# Estimates from a network trained on simulations for real and hypothetical materials (not calculations)

According to ML-r²SCAN+U and HSE06, monoclinic Au3LuO6 (space group C2/m, #12) has an IR intensity of the most intense mode of 1774 km/mol. At the ML-DFT (r2SCAN) level, trigonal MgO6PdTe (space group P-31c, #163) shows an IR intensity of the most intense mode of 2699 km/mol. According to ML-DFT (r2SCAN), monoclinic AlInO18Sb6 (space group P2_1, #4) has an IR intensity of the most intense mode of 2294 km/mol. According to ML-DFT (r2SCAN), BiAsS (space group P213) has an IR intensity of the most intense mode of 570 km/mol. At the ML-r²SCAN and PBEsol+U level, FeZrS3 (space group Pnma) shows an IR intensity of the most intense mode of 676 km/mol. At the ML-DFT (r2SCAN) level, triclinic Cu4GeLi4Se5Te2Tl2 (space group P-1, #2) shows an IR intensity of the most intense mode of 602 km/mol. At the ML-r²SCAN and PBEsol level, tetragonal Gd2Hf2O5S2 (space group I4/mmm, #139) shows an IR intensity of the most intense mode of 3315 km/mol. According to ML-r²SCAN+U and HSE06, trigonal CoNaO4Ta (space group P-3, #147) has an IR intensity of the most intense mode of 1602 km/mol.